Surrogate-model predictions for materials that may not exist (not first-principles results).

Ga₄HgAs₂P₄ in P4̄m2 | ML-r2SCAN | maximum squared thickness-shear coupling factor: 1 %
Ba₂Cd₂BiAsO in Pmm2 | ML-r²SCAN+rVV10 and r²SCAN | maximum squared thickness-shear coupling factor: 1 %
Zn₂PdS₄ in P1 | ML-r2SCAN | maximum squared thickness-shear coupling factor: 2 %
MgCd₂CaTe₄ in I4̄ | ML-r²SCAN+rVV10 and r²SCAN | maximum squared thickness-shear coupling factor: 5 %
KSr(CO₃)F in P6̄m2 | ML-r2SCAN | maximum squared thickness-shear coupling factor: 4 %
BaPd(IO₃)₄ in P1 | ML-r2SCAN | maximum squared thickness-shear coupling factor: 24 %
Zn2PuO4(WO3) in P21 | ML-r2SCAN | maximum squared thickness-shear coupling factor: 4 %
Zn3Se2S in Cc | ML-r2SCAN | maximum squared thickness-shear coupling factor: 0 %
AgInSiS4 in I-4 | ML-r²SCAN+rVV10 and r²SCAN | maximum squared thickness-shear coupling factor: 5 %
Tl₃VO₄ in Imm2 | ML-r2SCAN | maximum squared thickness-shear coupling factor: 7 %
ZrSiTe₄ in Cmc2₁ | ML-r²SCAN+rVV10 and r²SCAN | maximum squared thickness-shear coupling factor: 2 %
BaSrZnAs₂ in Cmc2₁ | ML-r²SCAN+rVV10 and r²SCAN | maximum squared thickness-shear coupling factor: 22 %
Ac(HCO₂)₃ in R3m | ML-r2SCAN | maximum squared thickness-shear coupling factor: 4 %
ZnCl₂ in P3m1 | ML-r²SCAN+rVV10 and r²SCAN | maximum squared thickness-shear coupling factor: 1 %
ScY3O6 in C2 | ML-r²SCAN and HSE06 | maximum squared thickness-shear coupling factor: 0 %
Na₅CuF₈ in I4̄ | ML-r²SCAN and HSE06 | maximum squared thickness-shear coupling factor: 2 %
Mg₂PbS₄ in I4̄2m | ML-r2SCAN | maximum squared thickness-shear coupling factor: 6 %
Hg5SeS4 in I-4m2 | ML-r2SCAN | maximum squared thickness-shear coupling factor: 6 %
Al₃Ge₁₀P₃ in Pmm2 | ML-r²SCAN+rVV10 and r²SCAN | maximum squared thickness-shear coupling factor: 0 %
Al₃In₂GaAg₆Se₆S₆ in C2 | ML-r²SCAN+rVV10 and r²SCAN | maximum squared thickness-shear coupling factor: 6 %
NdYO2Se in I4mm | ML-r2SCAN | maximum squared thickness-shear coupling factor: 17 %
NiN₂O₆ in P321 | ML-r²SCAN+U and HSE06 | maximum squared thickness-shear coupling factor: 1 %
SrSnGe₃O₉ in P6̄c2 | ML-r2SCAN | maximum squared thickness-shear coupling factor: 0 %
Sc2CdAs12S7 in I212121 | ML-r²SCAN and HSE06 | maximum squared thickness-shear coupling factor: 1 %
La2AgInS5 in Cmc21 | ML-r2SCAN | maximum squared thickness-shear coupling factor: 3 %
CdAl₂GeN₄ in P3m1 | ML-r2SCAN | maximum squared thickness-shear coupling factor: 4 %
AgAl3Sb2Se2 in P-4m2 | ML-r2SCAN | maximum squared thickness-shear coupling factor: 0 %
Ba₃Be₃Ga₂O₉ in I4̄ | ML-r2SCAN | maximum squared thickness-shear coupling factor: 2 %
Sr2(PO4)Br in Pna21 | ML-r2SCAN | maximum squared thickness-shear coupling factor: 3 %
KPrSnSe₄ in P2₁ | ML-r²SCAN+rVV10 and r²SCAN | maximum squared thickness-shear coupling factor: 2 %
NaAlSi₂Ge₇O₂₀ in I4̄ | ML-r2SCAN | maximum squared thickness-shear coupling factor: 3 %
Sr₂ScInS₅ in Cmc2₁ | ML-r2SCAN | maximum squared thickness-shear coupling factor: 1 %